{"formula": "GaMoO3", "sg": "C2/c", "xc": "ML-r2SCAN+U", "theoretical minimum κ_L [W/m-K]": 1.20}
{"formula": "Rh2VIn", "sg": "P4/mmm", "xc": "ML-DFT-r2SCAN", "remark": "probably metallic, and in good metals electrons carry most of the heat", "theoretical minimum κ_L [W/m-K]": 1.01}
{"formula": "ZrTi3C2S2", "sg": "P3m1", "xc": "ML-DFT-r2SCAN", "remark": "probably metallic, and in good metals electrons carry most of the heat", "theoretical minimum κ_L [W/m-K]": 1.89}
{"formula": "Y4ZnAl5", "sg": "P4/m", "xc": "ML-DFT-r2SCAN", "remark": "probably metallic, and in good metals electrons carry most of the heat", "theoretical minimum κ_L [W/m-K]": 0.86}
{"formula": "Li7Hg2", "sg": "P-3m1", "xc": "ML-DFT-r2SCAN", "remark": "probably metallic, and in good metals electrons carry most of the heat", "theoretical minimum κ_L [W/m-K]": 0.473}
{"formula": "LaPd2BiAs", "sg": "P4/nmm", "xc": "ML-DFT-r2SCAN", "remark": "probably metallic, and in good metals electrons carry most of the heat", "theoretical minimum κ_L [W/m-K]": 0.498}
{"formula": "Cu2Pt", "sg": "I4/mmm", "xc": "ML-DFT-r2SCAN", "remark": "probably metallic, and in good metals electrons carry most of the heat", "theoretical minimum κ_L [W/m-K]": 0.88}
{"formula": "Er5Ge6Au4", "sg": "Pm-3m", "xc": "ML-DFT-r2SCAN", "remark": "probably metallic, and in good metals electrons carry most of the heat", "theoretical minimum κ_L [W/m-K]": 0.575}
{"formula": "Sc2V3C4", "sg": "C2/m", "xc": "ML-DFT-r2SCAN", "remark": "probably metallic, and in good metals electrons carry most of the heat", "theoretical minimum κ_L [W/m-K]": 2.17}
{"formula": "Ca6Ga3FeGePd5", "sg": "R3m", "xc": "ML-DFT-r2SCAN", "remark": "probably metallic, and in good metals electrons carry most of the heat", "theoretical minimum κ_L [W/m-K]": 0.607}
{"formula": "IrSiP", "sg": "Pmn21", "xc": "ML-DFT-r2SCAN", "theoretical minimum κ_L [W/m-K]": 1.30}
{"formula": "ZnVGe2O6", "sg": "C2/c", "xc": "ML-r2SCAN+U", "theoretical minimum κ_L [W/m-K]": 1.30}
{"formula": "LaMgGa2Al", "sg": "I-4m2", "xc": "ML-DFT-r2SCAN", "remark": "probably metallic, and in good metals electrons carry most of the heat", "theoretical minimum κ_L [W/m-K]": 0.781}
{"formula": "CaCu2Sb2", "sg": "I4/mmm", "xc": "ML-DFT-r2SCAN", "remark": "probably metallic, and in good metals electrons carry most of the heat", "theoretical minimum κ_L [W/m-K]": 0.444}
{"formula": "BaCo2GeP", "sg": "P4/mmm", "xc": "ML-DFT-r2SCAN", "remark": "probably metallic, and in good metals electrons carry most of the heat", "theoretical minimum κ_L [W/m-K]": 0.821}
{"formula": "NiMnAs4O12", "sg": "C2", "xc": "ML-r2SCAN+U", "theoretical minimum κ_L [W/m-K]": 1.14}
{"formula": "Sr2Pd3RhGe4", "sg": "P-4m2", "xc": "ML-DFT-r2SCAN", "remark": "probably metallic, and in good metals electrons carry most of the heat", "theoretical minimum κ_L [W/m-K]": 0.646}
{"formula": "V3InO", "sg": "Pm-3m", "xc": "ML-DFT-r2SCAN", "remark": "probably metallic, and in good metals electrons carry most of the heat", "theoretical minimum κ_L [W/m-K]": 1.27}
{"formula": "HfPPt4", "sg": "P21/c", "xc": "ML-r2SCAN+U", "remark": "probably metallic, and in good metals electrons carry most of the heat", "theoretical minimum κ_L [W/m-K]": 0.686}
{"formula": "AuSnP", "sg": "R3m", "xc": "ML-DFT-r2SCAN", "theoretical minimum κ_L [W/m-K]": 0.466}
{"formula": "Ca6Ge2Te", "sg": "P21/c", "xc": "ML-DFT-r2SCAN", "remark": "probably metallic, and in good metals electrons carry most of the heat", "theoretical minimum κ_L [W/m-K]": 0.552}
{"formula": "La3Pt4Al4", "sg": "Immm", "xc": "ML-DFT-r2SCAN", "remark": "probably metallic, and in good metals electrons carry most of the heat", "theoretical minimum κ_L [W/m-K]": 0.561}
{"formula": "Sn9P8Pt3O32", "sg": "P1", "xc": "ML-r2SCAN+U", "theoretical minimum κ_L [W/m-K]": 0.648}
{"formula": "Mn3Ni20P6", "sg": "I4mm", "xc": "ML-DFT-r2SCAN", "remark": "probably metallic, and in good metals electrons carry most of the heat", "theoretical minimum κ_L [W/m-K]": 1.38}
{"formula": "LaAg2Au3", "sg": "P6/mmm", "xc": "ML-DFT-r2SCAN", "remark": "probably metallic, and in good metals electrons carry most of the heat", "theoretical minimum κ_L [W/m-K]": 0.469}
{"formula": "Zr2NbCoBiO9", "sg": "P-1", "xc": "ML-r2SCAN+U", "theoretical minimum κ_L [W/m-K]": 1.25}
{"formula": "Ag2CdMnO4", "sg": "P2/m", "xc": "ML-r2SCAN+U", "theoretical minimum κ_L [W/m-K]": 0.93}
{"formula": "Sc4BiSbN", "sg": "Cmcm", "xc": "ML-DFT-r2SCAN", "remark": "probably metallic, and in good metals electrons carry most of the heat", "theoretical minimum κ_L [W/m-K]": 0.753}
{"formula": "ZrCoN", "sg": "P-62m", "xc": "ML-DFT-r2SCAN", "remark": "probably metallic, and in good metals electrons carry most of the heat", "theoretical minimum κ_L [W/m-K]": 1.63}
{"formula": "Y3TaAg2", "sg": "P4/mmm", "xc": "ML-DFT-r2SCAN", "remark": "probably metallic, and in good metals electrons carry most of the heat", "theoretical minimum κ_L [W/m-K]": 0.530}
{"formula": "Cu2VReO6", "sg": "P21/c", "xc": "ML-r2SCAN+U", "theoretical minimum κ_L [W/m-K]": 1.54}
{"formula": "Ca2SnSbP5W2Au7", "sg": "P4/mmm", "xc": "ML-r2SCAN+rVV10", "remark": "probably metallic, and in good metals electrons carry most of the heat", "theoretical minimum κ_L [W/m-K]": 0.516}